ML-r2SCAN+rVV10 predicts that orthorhombic SrHgSnS$_{4}$ (strontium mercury tin sulfide) (space group Ama2) has a hole mass of 1.14 m_e.
ML-DFT (r2SCAN) gives Na4Re3IO16 (space group I41/a) a mean lattice thermal conductivity with one isotope of each element at 300 K by the Boltzmann equation in r2SCAN of 0.73 W/(m K).